## TbCuGe2 (001) surface (#63)
ML-RPBE results
adsorption energy of N by RPBE: 0.26 eV

## Fe2B/Si (001) contact, with interfacial S
ML-r2SCAN with HSE06 band edges results
remark: this method failed a lab check
electron barrier: 0.44 eV

## Y3HfZn7Fe6Au2 (#156)
ML-r²SCAN results
shear modulus: 39.6 GPa

## monolayer h-BN on Mg(10-10)
ML-r2SCAN+rVV10 with HSE06 band edges results
remark: this method failed a lab check
electron barrier: 2.19 eV